Formula  Space group  Case  Functional  Result
trigonal Ti29Be3Ge4(11-20) slab  P31m, No. 157  -  ML-RPBE  Cl adsorption energy (RPBE) -2.70 eV
NiRh5  Cmmm  (010) surface  ML-RPBE  O adsorption energy (RPBE) 0.52 eV